crystal  symmetry  case  method  remark  (0/+1) thermodynamic transition level above the valence band edge [eV]
DyNa2O4  I41/a  O vacancy  ML-HSE06  further charges may be stable; 4f levels left out  0.9
hexagonal Sr3BS3P  No. 194  vacant sulfur site  ML-r²SCAN with HSE06 band edges  further charges may be stable  1.5
tetragonal bismuth oxychloride (BiOCl)  No. 129  substitutional nitrogen on the oxygen site  ML-r²SCAN+rVV10 with HSE06 band edges  further charges may be stable  1.0
tetragonal CuBaLiGeSe4  No. 82  lithium-on-germanium antisite defect  ML-r²SCAN+rVV10 with HSE06 band edges  further charges may be stable  0.3
monoclinic indium disilicate (In2Si2O7)  No. 12  substitutional iodine on the oxygen site  ML-HSE06  further charges may be stable  4.5
rhombohedral yttrium oxyfluoride (YOF)  No. 166  substitutional carbon on the oxygen site  ML-r²SCAN with HSE06 band edges  further charges may be stable  3.5
Sr2In2O5  C2/m  Pr on Sr's site  ML-HSE06  further charges may be stable; 4f levels left out  3.0
cubic aluminum arsenide (AlAs)  No. 216  aluminum-on-arsenic antisite defect  ML-HSE06  further charges may be stable  0.7
tetragonal SnCa2SiP4  No. 82  substitutional nickel on the tin site  ML-HSE06  further charges may be stable  0.2
hexagonal indium phosphide (InP)  No. 186  substitutional zirconium on the indium site  ML-DD-RSH-CAM  further charges may be stable  1.4
Ag2HgSiS4  I-42m  interstitial H  ML-HSE06  further charges may be stable  1.5
beta-calcium tetraborate  -  substitutional fluorine on the oxygen site  ML-r²SCAN with HSE06 band edges  further charges may be stable  6.2